| Formula | Symmetry | Method | High-frequency dielectric constant ε_∞ |
|---|---|---|---|
| cadmium zirconate | R3c | ML-HSE06, on the structure from r²SCAN+U | 4.39 |